# Output of a DFT surrogate for real and hypothetical materials (not first-principles results)

Task: estimate the ML-r2SCAN result for Ni3Sb in Pmmn.
Answer: average linear thermal expansivity at T = 300 K 14.4 ppm/°C

Task: estimate the ML-r2SCAN+rVV10 with HSE06 band edges result for I-42d CuGaS2(110) on Fm-3m HfO2(111), fit 2.
Answer: valence band step from HfO2 to CuGaS2 2.53 eV

Q: What does ML-HSE06 with spin–orbit coupling give for the interface of GaAs0.1875Sb0.8125 with In0.375Ga0.625As, (001) orientation, at the in-plane lattice constant of InP (remark: this method failed a lab check)?
A: The conduction band step from GaAs0.1875Sb0.8125 to In0.375Ga0.625As is -0.67 eV.

Q: What does ML-r2SCAN give for ZnP2N4 in Fd-3m?
A: The shear modulus μ is 168 GPa.

Task: estimate the ML-HSE06 result for Na8Te2Se5O5 in P2_1.
Answer: predicted band gap E_g 2.20 eV

Q: What does ML-r2SCANh give for Na4Zn4CoPbO10 in P21/c?
A: The formation enthalpy is -1.50 eV per atom.

Task: estimate the ML-HSE06 on a learned potential's paths result for vacancy-mediated zinc self-diffusion in Be5Zn14Hg5As2P14 in Pnn2 (ion charge: 3, path: the easiest).
Answer: activation barrier for hopping 0.92 eV

Task: estimate the ML-HSE06 result for a tin dopant on an indium site in Ag2In2TeSe3 in C2 (remark: further charges may be stable).
Answer: acceptor ionization energy (0/-1) 1.14 eV

Q: What does ML-r2SCAN+rVV10 give for HgCd4Se5 in P3m1?
A: The CBM effective mass is 0.078 m_0.

Task: estimate the ML model of a dielectric-dependent hybrid with spin–orbit coupling result for Ba0.5Sr0.5TiO3/SrHf0.5Ti0.5O3 on PbSn0.5Ti0.5O3(001) (remark: this method failed a lab check).
Answer: valence band step from SrHf0.5Ti0.5O3 to Ba0.5Sr0.5TiO3 0.56 eV

Q: What does ML-r2SCAN give for the (001) surface of Nb3RuPt2 in Pmma?
A: The E_surf is 2.22 J/m^2.

Q: What does ML-r2SCAN give for Y2Au2Pt3 in R-3m?
A: The bulk modulus B is 136 GPa.

Q: What does an ML model of a dielectric-dependent hybrid with spin–orbit coupling give for β-Al0.75Ga1.25O3/β-AlGaO3 on β-Al1.25Ga0.75O3(010) (remark: this method failed a lab check)?
A: The valence band step from β-AlGaO3 to β-Al0.75Ga1.25O3 is 0.03 eV.

Task: estimate the ML-r2SCAN result for Sr3CdTa2O9 in P-3m1.
Answer: electronic contribution to the dielectric constant from r2SCAN 4.18

Task: estimate the ML-r2SCAN result for Sr9Hf2Al6Cu12 in P3m1.
Answer: formation enthalpy -0.16 eV per atom

Q: What does ML-r2SCAN+rVV10 give for H17C20S2N9O3 in Pna2_1?
A: The effective mass of holes is 7.4 m_0.

Q: What does ML-r2SCAN with HSE06 band edges give for a lithium dopant on a beryllium site in beta-BeO (remark: further charges may be stable)?
A: The acceptor ionization energy (0/-1) is 1.85 eV.

Task: estimate the ML-r2SCAN result for silicon lanthanum yttrium oxide glass (Si0.62La0.28Y0.1O1.81) (remark: a learned potential made the glass).
Answer: ΔE_f -3.25 eV per atom

Task: estimate the ML-r2SCAN+U result for RaCoTeO6 in C2 (at 300 kelvin).
Answer: phonon thermal conductivity of the isotopically pure crystal 5.8 W/(m·K)

Task: estimate the ML-HSE06 result for Sc4ON in Imma.
Answer: predicted band gap E_g 0.00 eV

Task: estimate the ML-r2SCAN+rVV10 with HSE06 band edges result for 1L ZrS3 on an As(0001) electrode (remark: this method failed a lab check).
Answer: Schottky barrier Φ_n 0.16 eV

Task: estimate the ML-r2SCAN result for the (010) surface of Zr3Ni2Ge3 in Cmcm.
Answer: WF 3.55 eV

Task: estimate the ML-r2SCAN+U+rVV10 and HSE06 result for RbNiSbF6 in P3.
Answer: total (electronic + ionic) dielectric constant 9.2

Task: estimate the ML-r2SCAN result for the (301) surface of Ca3Fe2O6 in I4/mmm.
Answer: ionization potential (IP) 4.27 eV

Q: What does ML-r2SCAN+rVV10 give for C39H31NO4S in P1?
A: The effective mass of holes is 13.9 m_0.

Task: estimate the ML-r2SCAN result for La5Dy3Zn8Cr3Sn5 in P3m1 (remark: 4f levels left out).
Answer: predicted band gap E_g 0.00 eV

Task: estimate the ML-HSE06 result for Tl2Zn3Ga3CO12 in Imma.
Answer: predicted band gap E_g 0.03 eV

Task: estimate the ML-DD-RSH-CAM result for a chromium dopant on a scandium site in CsScMo2O8 in P-3m1 (remark: further charges may be stable).
Answer: acceptor ionization energy (0/-1) 5.39 eV

Q: What does ML-r2SCAN with HSE06 band edges give for a manganese dopant on a zirconium site in CuInZrSe3 in Cmcm (at the allowed chemical potentials that minimize its formation energy) (remark: further charges may be stable)?
A: The formation energy with the Fermi level at midgap is 0.46 eV.

Q: What does ML-HSE06 give for Ag11Cu4Nb4ScTe20 in P-4?
A: The predicted band gap E_g is 1.23 eV.

Task: estimate the ML-r2SCAN+rVV10 result for V(110) on VN(110) (rock salt type) (remark: this method failed a lab check).
Answer: work of separation 5.16 J/m^2

Q: What does ML-RPBE give for the (010) surface of CaZr3N4 in Pna2_1?
A: The RPBE-calculated carbon adsorption energy ΔE_C* is 3.10 eV.